Estimates for ideal, clean interfaces

| crystal | theory | remark | work of separation [J/m²] |
|---|---|---|---|
| Pd (001)–W$_{2}$B (101) (CuAl2 type) interface | surrogate r2SCAN+rVV10 | this method has passed no lab check, and failed one on pairs that react | 5.09 |
| In (101)/La$_{4}$Ti$_{3}$O$_{12}$ (0001) | surrogate r2SCAN+rVV10 | this method failed a lab check: work of separation | 0.67 |
| Fm-3m Co2MnSn(110) on Pnma LaYO3(001) | surrogate r2SCAN+rVV10 | this method failed a lab check: work of separation | 1.96 |
| Ag (110)/V$_{2}$B$_{3}$ (111) | surrogate r2SCAN+rVV10 | - | 2.27 |